Ti$_2$Pd$_3$ deposited on CdS(0001) by ML-r2SCAN meta-GGA => interfacial energy σ -0.13 J/m2